Estimated by a model fitted to DFT

formula & functional & remark & work of separation [J/m²] \\
\hline
P-3m1 PtSe2(0001) on Fm-3m ThN(111) & surrogate r2SCAN+rVV10 & - & 2.9 \\
Fm-3m TiC(100) on P21/c Ag2SiS3(001) & surrogate r2SCAN+rVV10 & this method failed a lab check: work of separation & 0.6 \\
AlB₂(101̄1) [P6/mmm] grown on TiW(100) [Fd3̄m] [bcc (100)] & surrogate r2SCAN+rVV10 & - & 3.9 \\
γ-LiAlO2-type LiAlO₂(100)/CuAu(101) interface & surrogate r2SCAN+rVV10 & this method failed a lab check: a work of adhesion's change between two substrates & 0.5 \\